Surrogate-model predictions:

At the ML-r2SCAN level, tin in silver at 700 K shows a free energy of segregation to grain boundaries of -0.1 eV.
According to ML-r2SCAN, carbon in rhodium at 900 K has a free energy of segregation to grain boundaries of -0.7 eV.